Machine-learning estimates, not calculations

compound	method	remark	work of separation [J/m²]
β′-TaRu (101)/orthorhombic nickel germanide (001)	estimated r2SCAN+rVV10	-	3.4
L12 HfIr3 (111)/rhombohedral PdCoO2 (01-15)	estimated r2SCAN+rVV10	-	3.1
P6/mmm YbSi2(11-20) on P63/mcm Zr5Ge3(0001)	estimated r2SCAN+rVV10	-	2.8
molybdenum (110) deposited on calcium carbonate (10−14) (calcite structure)	estimated r2SCAN+rVV10	this method failed a lab check: a work of adhesion's change between two substrates	1
trigonal tantalum hemicarbide (10-10)/cubic ScPt (110)	estimated r2SCAN+rVV10	-	3.7
cubic HfRu (100)/cubic MgPd (110)	estimated r2SCAN+rVV10	-	3.3
tetragonal niobium arsenide (001)/orthorhombic yttrium monosilicide (111)	estimated r2SCAN+rVV10	-	3.4
hexagonal boron nitride (0001)/emplectite BiCuS2 (001)	estimated r2SCAN+rVV10	-	0.3
tetragonal zinc cyanamide (110)/monoclinic bismuth dioxide (111)	estimated r2SCAN+rVV10	-	0.7
C15 YRh2 (111)/tetragonal iron palladium (001)	estimated r2SCAN+rVV10	-	3.8
tetragonal ditantalum silicide (112)/rock-salt indium monotelluride (111)	estimated r2SCAN+rVV10	-	2.3
titanium (0001) deposited on nickel disilicide (110) (fluorite structure)	estimated r2SCAN+rVV10	this method has passed no lab check, and failed one on pairs that react	4.3
cubic scandium monosulfide (100)/hexagonal cadmium (0001)	estimated r2SCAN+rVV10	-	0.7
hexagonal nickel arsenide (10-10)/orthorhombic Y4C5 (010)	estimated r2SCAN+rVV10	-	2.5
orthorhombic hafnium disilicide (010)/orthorhombic LaAsTe (001)	estimated r2SCAN+rVV10	this method failed a lab check: work of separation	1.6
P-421c Pd4S(001) on P42/mnm MgSb2O6(001)	estimated r2SCAN+rVV10	this method failed a lab check: work of separation	2
cubic PtSn2 (110)/tetragonal zinc germanium arsenide (110)	estimated r2SCAN+rVV10	this method failed a lab check: work of separation	0.9
hexagonal titanium (10-10)/tetragonal Ca4As2O (001)	estimated r2SCAN+rVV10	this method failed a lab check: work of separation	1.9
half-Heusler lithium zinc phosphide (110)/monoclinic alumina (100)	estimated r2SCAN+rVV10	-	0.6
cubic barium sulfide (100)/orthorhombic LiC (011)	estimated r2SCAN+rVV10	-	0.5
rhombohedral bismuth (0001)/hexagonal Zr3Al3C5 (0001)	estimated r2SCAN+rVV10	-	1.1
tetragonal hafnium dihydride (112)/tetragonal CuAu (101)	estimated r2SCAN+rVV10	-	2.5
P63/mmc Re(10-10) on R-3m RbLuSe2(11-20)	estimated r2SCAN+rVV10	this method failed a lab check: work of separation	1.4
hexagonal aluminum nitride (10-10)/wurtzite-stannite Cu2MgSiSe4 (110)	estimated r2SCAN+rVV10	-	0.8
tetragonal TiAlN2 (001) [rock salt (100)]/tetragonal palladium sulfide (001)	estimated r2SCAN+rVV10	this method failed a lab check: work of separation	2.6
tetragonal niobium phosphide (001)/orthorhombic copper monotelluride (001)	estimated r2SCAN+rVV10	-	2.2
C2/m Pt3Si(110) on I4/mcm V5Si3(101)	estimated r2SCAN+rVV10	-	4.2
cubic HfRu (110)/cubic scandium trialuminide (110)	estimated r2SCAN+rVV10	-	3.3
monoclinic ditellurium pentoxide (100)/rhombohedral zirconium dichloride (0001)	estimated r2SCAN+rVV10	-	0.4
cubic YPd3 (110)/hexagonal molybdenum mononitride (10-10)	estimated r2SCAN+rVV10	-	3
P63mc PbI2(0001) [4H polytype] on Fm-3m Na2S(111)	estimated r2SCAN+rVV10	-	0.2
Pm-3m VTc(110) on Fd-3m La2Sn2O7(100)	estimated r2SCAN+rVV10	this method failed a lab check: work of separation	1.9